A fitted model's guesses for real and hypothetical materials (not calculations)

* Zr₂GaN [P6₃/mmc, no. 194]: ML-r²SCAN bulk modulus B_0 153 GPa
* gallium sesquisulfide [Iba2, no. 45]: ML-r²SCAN modulus of rigidity 23.9 GPa
* Na₂CoSiS₄ [I4̄, no. 82]: ML-r²SCAN high-frequency dielectric constant ε_∞ (r2SCAN) 4.45
* NiSi₂ on CdZnTe₂(001): ML-r²SCAN interface energy E_int 0.97 J/m2